Estimates from a network trained on simulations for real and hypothetical materials.

cubic HfZr3F4 (100) in Pm-3m / ML-r2SCAN meta-GGA / isotropic surface stress f (tensile positive) 1.1 N/m
BiNb7O19 in P-6c2, (0001) surface / ML-r2SCAN meta-GGA / isotropic surface stress f (tensile positive) 1.5 N/m
triclinic Ag2At4O11 (001) in P-1 / ML-r2SCAN meta-GGA / isotropic surface stress f (tensile positive) 0.0 N/m
orthorhombic MoCoAs (001) in Pnma / ML-r2SCAN meta-GGA / isotropic surface stress f (tensile positive) 2.2 N/m